Estimated by a model fitted to DFT

With estimated r2SCAN+rVV10, we obtain for KBr(110)/BaSe(100) an ideal work of separation of 0.37 J/m2. With estimated r2SCAN+rVV10, we obtain for Fd-3m YRh2(111) on P6/mmm MgB2(10-11) an ideal work of separation of 3.19 J/m2. Calculations on the Sr(111)/molybdenum disilicide-type WSi2(101) interface with estimated r2SCAN+rVV10 (remark: this method has passed no lab check, and failed one on pairs that react) yield an ideal work of separation of 2.23 J/m2. Calculations on Ti3AlC(100)/HoTe(100) with estimated r2SCAN+rVV10 yield an ideal work of separation of 2.25 J/m2. Calculations on AlB2-type YSi2(10-10)/CaF2(111) with estimated r2SCAN+rVV10 (remark: this method failed a lab check: work of separation) yield an ideal work of separation of 0.34 J/m2. Calculations on P63/mcm Mn5Ge3(10-10) on F-43m BeTe(110) with estimated r2SCAN+rVV10 (remark: this method failed a lab check: work of separation) yield an ideal work of separation of 0.88 J/m2. With estimated r2SCAN+rVV10, we obtain for YNi2(110)/PrMg(110) an ideal work of separation of 2.81 J/m2. Calculations on RuO2(101)/LiC(011) with estimated r2SCAN+rVV10 (remark: this method failed a lab check: work of separation) yield an ideal work of separation of 1.72 J/m2. With estimated r2SCAN+rVV10, we obtain for Al(110)/Pt3Si(10-1) an ideal work of separation of 3.61 J/m2. With estimated r2SCAN+rVV10, we obtain for P-6m2 WC(11-20) on Pm-3m YB6(111) an ideal work of separation of 3.54 J/m2. Calculations on Cmcm YGe3(010) on F-43m GaAs(100) with estimated r2SCAN+rVV10 (remark: this method failed a lab check: work of separation) yield an ideal work of separation of 2.27 J/m2. Calculations on the CuPd(110)/TaN-ended TaN(10−11) (tungsten carbide type) interface with estimated r2SCAN+rVV10 (remark: this method has passed no lab check, and failed one on pairs that react) yield an ideal work of separation of 3.14 J/m2. Calculations on CoSi2(110)/TaN(10-10) [P-6m2] with estimated r2SCAN+rVV10 yield an ideal work of separation of 2.27 J/m2. With estimated r2SCAN+rVV10, we obtain for AlB2-type YSi2(10-10)/Sr2Nb5O9(001) an ideal work of separation of 1.39 J/m2. Calculations on tetragonal GeO2(100)/cubic CuI(110) with estimated r2SCAN+rVV10 yield an ideal work of separation of 0.41 J/m2. With estimated r2SCAN+rVV10, we obtain for Rh(100)/ZrRu(110) an ideal work of separation of 5.4 J/m2. With estimated r2SCAN+rVV10, we obtain for TiC(100)/ZrSiO4(110) (remark: this method failed a lab check: work of separation) an ideal work of separation of 0.91 J/m2. Calculations on FeNi(001)/MgO(100) with estimated r2SCAN+rVV10 (remark: this method failed a lab check: work of separation) yield an ideal work of separation of 1.41 J/m2. Calculations on tetragonal PbTiO3(100)/BaZnF4(010) with estimated r2SCAN+rVV10 yield an ideal work of separation of 1.08 J/m2. Calculations on NiSb(10-10)/V2B3(111) with estimated r2SCAN+rVV10 yield an ideal work of separation of 1.72 J/m2. With estimated r2SCAN+rVV10, we obtain for I4/mmm Pa(110) on Fm-3m TbN(100) (remark: this method failed a lab check: work of separation) an ideal work of separation of 3.02 J/m2. Calculations on Pm-3m FeCo(110) on I4/mmm TiGa3(101) with estimated r2SCAN+rVV10 yield an ideal work of separation of 3.83 J/m2. With estimated r2SCAN+rVV10, we obtain for Ti2N(110)/PdCoO2(01-12) an ideal work of separation of 4.22 J/m2. Calculations on FeRh(111)/IrGe4(0001) with estimated r2SCAN+rVV10 yield an ideal work of separation of 3.34 J/m2.